Estimated by a model fitted to DFT

* GdAlO3 (100)/Sr2GeSe4 (100) stack: ML-r²SCAN+rVV10 work per unit area to separate the interface into two free surfaces 0.86 J m⁻²
* Hf2S (0001)/SiSe2 (110) stack: ML-r²SCAN+rVV10 (remark: this method failed a lab check: work of separation) work per unit area to separate the interface into two free surfaces 2.14 J m⁻²